Estimates, from a fitted model

ML-estimated Young's modulus (Zr0.3Ta0.7B2 (P6/mmm)): 529 GPa
ML-estimated Young's modulus (Fe0.12Yb1.88Si2O7): 141 GPa
ML-estimated Young's modulus (Nb₁.₁Ru₀.₉): 183 GPa
ML-estimated Young's modulus (TaH2): 173 GPa